Machine-learning estimates for known or invented materials.

Compound  Symmetry  Case  Theory  Remark  Result
(01-12) Ga2Cr5SbO12 surface  P-3m1  -  ML-r²SCAN+U  -  VBM depth below vacuum 5.1 eV
GaSb(110) covered by YPb2  -  -  ML-DFT (r2SCAN)  -  γ_int 0.0 J m-2
BaCdTe2  Pnma  temperature: 300  ML-r²SCAN+rVV10  -  directionally averaged lattice thermal conductivity κl at 300 K for a monoisotopic composition (Peierls–Boltzmann equation, r2SCAN) 0.5 W/m·K
SrCdSnO4  P3  -  ML-r²SCAN+rVV10  -  K0 88 GPa
YTaO4  C2/c  Mg replacing Y  ML-r²SCAN with HSE06 band edges  further charges may be stable  acceptor level (0/1-) above Ev 0.9 eV
AgSb3O2(PO4)2  P1  native Ag interstitial  ML-r²SCAN with HSE06 band edges  further charges may be stable  donor level (1+/0) above Ev 2.5 eV
amorphous SiO2/HfO2 with a mixed-oxide dipole layer (75% Ac, 25% Ba)  -  -  ML-DFT (r2SCAN)  a learned potential made the glass; this method failed a lab check; the HfO2 is largely crystalline  ΔVth -0.83 V
O22Li46N6S2  P-1  -  ML-r²SCAN+rVV10  -  conduction-band effective mass 1.3 m₀